Machine-learning estimates, not calculations

{"compound": "4H-SiC", "space_group": "P63mc", "system": "Ge on Si's site next to Ta on C's site", "method": "estimated HSE06", "binding energy (positive if they attract) (between neutral defects) [eV]": 0.18}
{"compound": "θ-Al2O3", "space_group": "C2/m", "system": "C on O's site next to Ti on Al's site", "method": "ML-HSE06", "binding energy (positive if they attract) (between neutral defects) [eV]": 1.32}